compound, theory, remark, ideal work of separation with unrelaxed surfaces [J m-2]
film of crystalline TiC on SiO2, ML-DFT (r2SCAN), a learned potential made the glass, 0.8
"film of LaTa on ZrO2, with 4.5 interfacial O atoms per nm²", ML-DFT (r2SCAN), a learned potential made the glass, 3.7
"film of AlRh on ZrO2, with 2 interfacial O atoms per nm²", ML-DFT (r2SCAN), a learned potential made the glass, 3.3
film of La3Sr on SiO2, ML-DFT (r2SCAN), a learned potential made the glass, 3.0
film of InOs on Al2O3, ML-DFT (r2SCAN), a learned potential made the glass, 0.5
crystalline Ta3Pt on amorphous HfO2, ML-DFT (r2SCAN), a learned potential made the glass, 3.6
"film of crystalline Mo3TaN4 on Al2O3, with 2 interfacial O atoms per nm²", ML-DFT (r2SCAN), a learned potential made the glass, 2.8
"film of Ag3Sr on Al2O3, with 2 interfacial O atoms per nm²", ML-DFT (r2SCAN), a learned potential made the glass, 2.1
largely disordered AgPb on amorphous Al2O3 with 4.5 O/nm² between them, ML-DFT (r2SCAN), a learned potential made the glass, 2.2
film of SrNi on HfSiO4, ML-DFT (r2SCAN), a learned potential made the glass, 2.1
film of LuTc on HfO2, ML-DFT (r2SCAN), a learned potential made the glass, 3.6
film of Hf3Sn on Al2O3, ML-DFT (r2SCAN), a learned potential made the glass, 1.9
crystalline Ta3ZrN4 on amorphous ZrO2 with 7 O/nm² between them, ML-DFT (r2SCAN), a learned potential made the glass, 4.6
film of W3Ba on HfO2, ML-DFT (r2SCAN), a learned potential made the glass, 2.1
film of crystalline TiReC2 on ZrO2, ML-DFT (r2SCAN), a learned potential made the glass, 1.6
"film of CoIr on HfO2, with 2 interfacial O atoms per nm²", ML-DFT (r2SCAN), a learned potential made the glass, 2.2
film of Nb3Ti on HfO2, ML-DFT (r2SCAN), a learned potential made the glass, 3.4
film of largely disordered PtOs on HfO2, ML-DFT (r2SCAN), a learned potential made the glass, 1.8
crystalline Tc3Cu on amorphous ZrO2, ML-DFT (r2SCAN), a learned potential made the glass, 2.1
film of crystalline Ti3HfN4 on ZrO2, ML-DFT (r2SCAN), a learned potential made the glass, 2.2
"film of crystalline CrN on Al2O3, with 2 interfacial O atoms per nm²", ML-DFT (r2SCAN), a learned potential made the glass, 2.4
film of Co3Al on Al2O3, ML-DFT (r2SCAN), a learned potential made the glass, 1.7
film of crystalline Nb3W on HfO2, ML-DFT (r2SCAN), a learned potential made the glass, 3.1
"film of Ti3Cd on Al2O3, with 7 interfacial O atoms per nm²", ML-DFT (r2SCAN), a learned potential made the glass, 2.4